# Predictions of a model fitted to DFT for known or invented materials (not simulated directly)

ML-r2SCAN+rVV10 run on Cs2Sc4O7 in P-31m finished: m_e* = 1.1 m0